ML estimates for real and hypothetical materials:

- Ba4Ti3B2Sb2O16 (P-1): ML-DFT-r2SCAN me* 2.8 mₑ
- (001)-oriented Lu3Gd2O5F5 surface (#11): ML-DFT-r2SCAN VBM depth below vacuum 6.26 eV
- Ag2BeGeTe4 (I-4), neutral Ag vacancy, Ag-rich: ML-DFT-r2SCAN energy of formation 0.37 eV
- V15ReOs3Ru6 (#15): ML-DFT-r2SCAN unscreened plasma frequency 3.76 eV
- amorphous Si55Cu45 oxynitride with 14% N: ML-r2SCAN+rVV10 (remark: a learned potential made the glass) mass density ρm 3.40 g/cm³
- KSbS2 (P-1): ML-r2SCAN and r2SCAN+rVV10 clamped-ion dielectric permittivity ε(∞) 5.62
- rhombohedral Sb2TeSe2(0001) with a cubic ZrRu(110) overlayer: ML-r2SCAN+rVV10 with HSE06 band edges (remark: this method failed a lab check) electron injection barrier -0.17 eV
- (210)-oriented CoAg3 surface (#221): ML-DFT-r2SCAN work function φ 4.34 eV